Surrogate-model predictions for possibly hypothetical materials (not calculations)

compound	space group	case	functional	defect formation energy [eV]
Y3Sc4Rh6B8	#191	neutral V_Sc, μ_Sc at the Sc-rich limit	ML-r²SCAN	3.3
Cu21Sn11O4S40	#1	neutral V_Cu, μ_Cu at the Cu-rich limit	ML-r²SCAN	1.2
Ca5Mg2Sb	I4/mcm	neutral Ca vacancy, Ca-rich	ML-r²SCAN	1.1
GeMo2PSe2N2	#38	neutral V_N, μ_N at the N-rich limit	ML-r²SCAN	2.9
PdP2O6	#53	neutral V_Pd, μ_Pd at the Pd-rich limit	ML-r²SCAN	4.3
ZGP	#122	neutral V_Zn, μ_Zn at the Zn-rich limit	ML-r²SCAN	3.2
La5Sn2N2	#64	neutral V_N, μ_N at the N-rich limit	ML-r2SCAN+rVV10	3.7
In2AsS	P-3m1	neutral S vacancy, S-rich	ML-HSE06	2.7
Ti2CuRhC2N6	#166	neutral V_N, μ_N at the N-rich limit	ML-r²SCAN	1.5
Ta3Ru8Sn5	#123	neutral V_Ru, μ_Ru at the Ru-rich limit	ML-r²SCAN	0.1
TlCu3Ti2Se5	#63	neutral V_Ti, μ_Ti at the Ti-rich limit	ML-r2SCAN+rVV10	3.4
Y2Ni3	#64	neutral V_Y, μ_Y at the Y-rich limit	ML-r²SCAN	2.6